Machine-learning estimates for materials that may not exist (not calculations).

Formula; Functional; Remark; Work of separation W_sep [J/m2]
Bi₂OS₂ (001) (P4/nmm)/ZnSe (111)A (F4̄3m), lattice match 2; ML-r²SCAN+rVV10; this method failed a lab check; 0.5
PtSn (101̄0) (P6₃/mmc)/BaTe (100) (Fm3̄m); ML-r²SCAN+rVV10; this method failed a lab check; 0.7
La₂O₂S (0001) (P3̄m1)/ScAlN₂ (110) (Pmc2₁) [wurtzite (10-10)], lattice match 3; ML-r²SCAN+rVV10; this method failed a lab check; 1.6
MoTe₂ (0001) (P6₃/mmc)/HfN (100) (Fm3̄m); ML-r²SCAN+rVV10; this method failed a lab check; 1.1
Zr₃Ge (110) (P4₂/n)/WO₃ (100) (Pnma); ML-r²SCAN+rVV10; this method failed a lab check; 4.2
FeCo (110) (Pm3̄m)/Ag₃Sn (100) (Pmmn); ML-r²SCAN+rVV10; this method failed a lab check; 2.8
Nb₂GaC (0001) (P6₃/mmc)/BAs (110) (F4̄3m); ML-r²SCAN+rVV10; this method failed a lab check; 3.5
P-6m2 TaN(10-10) on Fm-3m LuS(100); ML-r²SCAN+rVV10; this method failed a lab check; 2.2